Machine-learning estimates, not calculations

{"compound": "Cr(100) [Im3̄m] on top of LaInO₃(110) [Pnma]", "method": "ML-r2SCAN+rVV10", "remark": "this method failed a lab check: work of separation", "work of separation [J/m²]": 1.96}
{"compound": "CoSi₂(111) [Fm3̄m] on top of TeO₂(110) [P4₁2₁2]", "method": "ML-r2SCAN+rVV10", "remark": "this method failed a lab check: work of separation", "work of separation [J/m²]": 1.8}
{"compound": "In(001) [I4/mmm] on top of PrH₂(110) [Fm3̄m]", "method": "ML-r2SCAN+rVV10", "work of separation [J/m²]": 1.26}
{"compound": "LaS(100) [Fm3̄m] on top of K₃OI(100) [Pm3̄m]", "method": "ML-r2SCAN+rVV10", "remark": "this method failed a lab check: work of separation", "work of separation [J/m²]": 1.13}